According to ML-DFT-r2SCAN, the Ca-Ag-Ga compound Ca₂AgGa [Amm2] has a rigidity modulus of 14.2 GPa.
At the ML-DFT-r2SCAN level, a W₃Be/ZrO₂ stack, with 7 O/nm² at the interface (remark: a learned potential made the glass) shows a rigid work of separation of 2.81 J/m^2.
At the ML-DFT-r2SCAN level, a Nb₃Al/ZrO₂ stack, with 4.5 O/nm² at the interface (remark: a learned potential made the glass) shows a rigid work of separation of 3.21 J/m^2.
At the ML-HSE06 with spin–orbit coupling level, In0.6875Ga0.3125As0.8125P0.1875/In0.4375Al0.5625As0.5P0.5 on Al0.75Ga0.25P(001) (remark: this method failed a lab check) shows a conduction-band offset (In₀.₄₃₇₅Al₀.₅₆₂₅As₀.₅P₀.₅ minus In₀.₆₈₇₅Ga₀.₃₁₂₅As₀.₈₁₂₅P₀.₁₈₇₅) of 0.27 eV.